Estimates, from a fitted model

compound | ML-estimated ΔH_f [eV/at.]
CsIF$_{2}$: -1.98
Co$_{2}$GeH$_{2}$O$_{5}$: -1.45
Sc$_{2}$Sn$_{2}$O$_{7}$: -2.85
Mg$_{2}$CuSe$_{3}$: -1.02
PbZn$_{3}$: 0.03
ScAu4: -0.53
Mg$_{0.03}$Zn$_{0.97}$Se: -0.88
S$_{2}$O: -0.54
Rb$_{3}$Mg$_{2}$TiClO$_{9}$: -2.20
TiNi$_{2}$B: -0.54
TbZn4 (Cmcm): -0.37
NaEu$_{4}$N$_{2}$Cl$_{3}$: -1.94
Si3Al: 0.02
SmBe$_{2}$BSe$_{2}$O$_{11}$: -2.17
Ag$_{3}$PS$_{3}$: -0.23
Y$_{2}$S$_{17}$: -0.65